chromium zirconium nitride (Cr4ZrN5) (I4/m) by ML-r²SCAN => elastic constant (C13) 126 GPa
Sc-Cu-Au compound Sc3Cu2Au4 (C2/m) by ML-r²SCAN => elastic constant (C13) 80 GPa
yttrium tin arsenide (Y2SnAs) (Cmcm) by ML-r²SCAN => elastic constant (C13) 52 GPa
NiAs3Pd2Pt8 (Cm) by ML-r²SCAN => elastic constant (C13) 156 GPa